Machine-learning estimates, not calculations

crystal & functional & work of separation [J m⁻²] \\
\hline
Ta$_2$Ni(110) on ScAl$_3$(100) & ML-predicted r2SCAN+rVV10 & 3.97 \\
β-W(100) on NdTe(100) & ML-predicted r2SCAN+rVV10 & 2.27 \\